Machine-learning estimates for materials that may not exist:

According to an ML model of a dielectric-dependent hybrid with spin–orbit coupling, a β-In0.5Al0.5GaO3/β-Al1.25In0.5Ga0.25O3 heterostructure (substrate: β-Al0.5Ga1.5O3(−201)) (remark: this method failed a lab check) has an E_c(β-Al1.25In0.5Ga0.25O3) - E_c(β-Al0.5In0.5GaO3) of 0.53 eV. At the ML-r2SCANh level, F6 Na2 Se16 Si1 W4 Zn4 (space group #12) shows an electronic dielectric constant of 5.29. According to ML-r2SCAN+rVV10 with HSE06 band edges, a Cr (110) contact on CaF2 (111) (remark: this method failed a lab check) has an n-type Schottky barrier height of 2.73 eV. At the ML-r2SCAN+rVV10 level, Ba5Al2As6 (space group Pbam) (at 300 K) shows a lattice thermal conductivity without isotope scattering of 1.97 W/m·K.